Machine-learning estimates (not first-principles results).

| Compound | Symmetry | System | Method | Remark | Result |
|---|---|---|---|---|---|
| Zn0.0625Mg0.9375S/Al0.1875Ga0.8125As on Ge(110) | - | - | ML-HSE06 + SOC | this method failed a lab check | band offset CBM(second layer) − CBM(first layer) -0.29 eV |
| amorphous aluminum silicon lanthanum oxide (Si/(Al+Si+La) = 0.34, La/(Al+Si+La) = 0.13) | - | - | ML-r²SCAN | a learned potential made the glass | energy of formation -3.14 eV/atom |
| TaNb4FeIr5Pd2 | Cmcm | Ta and Ir on each other's sites, charge: 0 | ML-r²SCAN | - | formation energy of a pair of neighbouring anti-site defects 0.53 eV |
| cubic Mg$_{2}$Ge (110) on top of tetragonal SnO$_{2}$ (100) | - | - | ML-r2SCAN+rVV10 | this method failed a lab check | work of separation W$_{sep}$ 1.97 J m⁻² |
| ScTaBe$_{3}$Pt$_{9}$ | P4/mmm, tetragonal | - | ML-r²SCAN | - | intrinsic resistivity at 300 K 13.0 μΩ-cm |
| Ir$_{3}$Cu$_{2}$Al$_{4}$ | C2/m, monoclinic | - | ML-r²SCAN | - | enthalpy of formation -0.68 eV/atom |
| amorphous ZrLaON (34.4 at.% Zr, 3.4 at.% La, 38.5 at.% O and 23.6 at.% N) | - | - | ML-r²SCAN | a learned potential made the glass | static k value 28.4 |
| largely disordered Al3Mo on amorphous ZrO2 with 7 O/nm² between them | - | - | ML-r²SCAN | a learned potential made the glass | W$_{sep}$ (unrelaxed) 2.98 J m⁻² |